# Neural-network predictions for real and hypothetical materials (not calculations)

Compound & Symmetry & Method & Predicted energy gap including spin-orbit interaction [eV] \\
\hline
VRhTa14 & P4/mmm & ML-r²SCAN & 0.00 \\
Co$_5$Hf$_4$Pt & P4/mmm, #123 & ML-r²SCAN & 0.00 \\